compound & space group & theory & effective mass of electrons [m0] \\
\hline
K2MgZrMo4O16 & No. 4 & ML-r2SCAN meta-GGA & 7.8 \\
RbMoO(PO4)Br & No. 129 & ML-r2SCAN+U & 9.6 \\